Machine-learning estimates, not calculations

With ML-predicted r²SCAN+rVV10, we obtain for Fm-3m VN(100) on P6/mmm NbB2(10-11) a work of separation of 1.94 J m⁻².
Calculations on bcc V(110) grown on cubic Sc₃InN(110) with ML-predicted r²SCAN+rVV10 yield a work of separation of 2.36 J m⁻².
With ML-predicted r²SCAN+rVV10, we obtain for CrB-type NiB(010) grown on TaN(112̄0) (P6̄m2) a work of separation of 3.52 J m⁻².
Calculations on fluorite-type DyH₂(111) grown on orthorhombic MoO₃(100) with ML-predicted r²SCAN+rVV10 (remark: this method failed a lab check: work of separation) yield a work of separation of 2.4 J m⁻².
With ML-predicted r²SCAN+rVV10, we obtain for I4/mmm Ba2ZrS4(001) on I4/mmm Sr4As2O(001) a work of separation of 1.14 J m⁻².
Calculations on trigonal Ho₂O₂Se(0001) grown on trigonal GaAsO₄(0001) with ML-predicted r²SCAN+rVV10 yield a work of separation of 1.53 J m⁻².
With ML-predicted r²SCAN+rVV10, we obtain for P63/mmc Ti2GaC(0001) on Pnma SnS(100) (remark: this method failed a lab check: work of separation) a work of separation of 3.3 J m⁻².
Calculations on F-43m CdTe(110) on P4/nmm CaHBr(001) with ML-predicted r²SCAN+rVV10 yield a work of separation of 0.17 J m⁻².
With ML-predicted r²SCAN+rVV10, we obtain for R-3m RbDyS2(11-20) on Fm-3m Na2O(111) a work of separation of 0.56 J m⁻².
With ML-predicted r²SCAN+rVV10, we obtain for P63/mmc Cr2AlC(0001) on C2/m Al2O3(100) (remark: this method failed a lab check: work of separation) a work of separation of 0.95 J m⁻².
With ML-predicted r²SCAN+rVV10, we obtain for tetragonal Ba₃In₂O₆(001) grown on tetragonal K₂MgH₄(001) a work of separation of 0.71 J m⁻².
Calculations on cubic AuZn(110) grown on cubic ScB₁₂(110) with ML-predicted r²SCAN+rVV10 yield a work of separation of 2.52 J m⁻².